Values estimated by a neural network for known or invented materials

MnNaBr₃ (P2₁/m) | ML-r2SCAN+rVV10 | electron effective mass: 2.4 m_e
interface between a-Al₀.₈P₀.₂O₁.₇ and Ge | ML-r2SCAN with hybrid band edges (remark: a learned potential made the glass; this method failed a lab check) | conduction band discontinuity ΔE_c (positive if higher in the insulator): 3.5 eV
Mg₂Rb₃BrCl₆ (I4/mmm) | ML-r2SCAN+rVV10 | electron effective mass: 0.4 m_e
P6₃/mmc WSe₂(0001)/Pmc2₁ AlInN₂(010) [wurtzite (10-10)] stack | ML-r2SCAN+rVV10 (remark: this method failed a lab check) | work of separation per unit area: 0.5 J/m²
interface of β-Al₁.₅Ga₀.₅O₃ with β-In₂O₃, coherently strained to (−201)-oriented β-Al₁.₅Ga₀.₅O₃ | an ML model of a dielectric-dependent hybrid with spin–orbit coupling (remark: this method failed a lab check) | conduction band discontinuity ΔE_c (positive if higher in the second layer): -2.5 eV
Pt₄LaBa (F-43m) | ML-r²SCAN | enthalpy of formation: -1.0 eV/atom
Ge₄₁Se₃₅Te₁₃Sb₁₁ glass | ML-r2SCAN+rVV10 (remark: a learned potential made the glass) | formation energy: -0.1 eV/atom
C2/c SrGeO₃(10-1)/P-4m2 AlInAs₂(100) [zincblende (110)] heterostructure | ML-r2SCAN+rVV10 with HSE06 band edges | valence band discontinuity ΔE_v (positive if higher in the film): -3.6 eV
CdBaTe₂ (Pnma), Sb_Te defect | ML-r2SCAN+rVV10 with HSE06 band edges (remark: further charges may be stable) | charge-state transition level (1+/0) referenced to the VBM: 0.3 eV
Si₀.₃₈La₀.₃₆Te₀.₂₆O₁.₆₁N₀.₁₄ glass | ML-r2SCAN with HSE06's shift (remark: a learned potential made the glass; this method failed a lab check) | predicted Tauc optical gap: 4.0 eV
Pr₃O₄Br(130) slab (Cmcm) | ML-r²SCAN | E_surf: 0.8 J/m²
Au, Cu at infinite dilution | ML-r²SCAN | solution energy E_sol (elemental solute reference): 0.0 eV